Values estimated by a neural network for real and hypothetical materials (not calculations).

compound & symmetry & case & method & E$_{f}$ (close antisite pair) [eV] \\
\hline
La$_{2}$SnO$_{5}$ & Pbam & La–Sn exchange defect, charge: 0 & ML-r²SCAN & 1.89 \\
CaY$_{3}$Zr$_{9}$Fe$_{3}$ & P4$_{2}$/n & Y–Zr exchange defect, charge: 0 & ML-r²SCAN & 0.16 \\
Y5LaN6 & C2/m & La and Y on each other's sites, charge: 0 & ML-r²SCAN & 0.09 \\
Y$_{6}$C$_{3}$Zn$_{2}$ & C2/m & Zn–Y exchange defect, charge: 0 & ML-r²SCAN & 3.04 \\
cobalt tetraboride & Pnnm & B–Co exchange defect, charge: 0 & ML-r²SCAN & 2.97 \\
UCoB$_{4}$ & Pbam & Co–B exchange defect, charge: 0 & ML-r²SCAN & 2.59 \\
barium zirconate & I4/mcm & Ba–Zr exchange defect, charge: 0 & ML-r²SCAN & 6.40 \\
MgV2O4 & I41/a & V and Mg on each other's sites, charge: 0 & ML-r2SCAN+U & 1.26 \\
Hf$_{6}$Al$_{4}$As & Cmcm & As–Hf exchange defect, charge: 0 & ML-r²SCAN & 3.23 \\
K$_{3}$LaP$_{2}$S$_{8}$ & P2$_{1}$/c & La–K exchange defect, charge: 0 & ML-r2SCAN+rVV10 & 1.45 \\
Ca$_{14}$Ge$_{19}$ & R$\bar{3}$c & Ca–Ge exchange defect, charge: 0 & ML-r²SCAN & 2.18 \\
Mn2GeSi & P21/m & Ge and Si on each other's sites, charge: 0 & ML-r²SCAN & 0.02 \\
Cu12Mo3PbO17 & P21/c & O and Mo on each other's sites, charge: 0 & ML-r²SCAN & 6.33 \\
La9Co2Sn3 & P-3m1 & Sn and La on each other's sites, charge: 0 & ML-r²SCAN & 2.30 \\
Li3PS4 & Pmn21 & P and S on each other's sites, charge: 0 & ML-r²SCAN & 4.40 \\
La$_{8}$MgAl$_{2}$ & Immm & La–Mg exchange defect, charge: 0 & ML-r²SCAN & 0.53 \\
Sr$_{4}$Tb$_{4}$Nb$_{2}$Te$_{3}$N$_{8}$ & Cmce & Sr–Nb exchange defect, charge: 0 & ML-r²SCAN & 4.09 \\
Ga$_{5}$Sb$_{4}$P & I$\bar{4}$ & Sb–Ga exchange defect, charge: 0 & ML-r2SCAN+rVV10 & 2.15 \\
LaCu$_{4}$N$_{3}$ & P4/nmm & Cu–La exchange defect, charge: 0 & ML-r²SCAN & 3.68 \\
Hf$_{2}$IrSi$_{2}$ & Immm & Si–Ir exchange defect, charge: 0 & ML-r²SCAN & 1.96 \\
K$_{2}$Li$_{2}$PdO$_{4}$ & C2/m & K–Li exchange defect, charge: 0 & ML-r²SCAN & 2.30 \\
CuV$_{4}$Se$_{8}$ & C2/m & Se–Cu exchange defect, charge: 0 & ML-r²SCAN & 2.27 \\
Cd$_{2}$SiSe$_{3}$ & Cmc2$_{1}$ & Cd–Si exchange defect, charge: 0 & ML-r²SCAN & 1.67 \\
ZnCu$_{7}$ & Fm$\bar{3}$m & Cu–Zn exchange defect, charge: 0 & ML-r²SCAN & -0.02 \\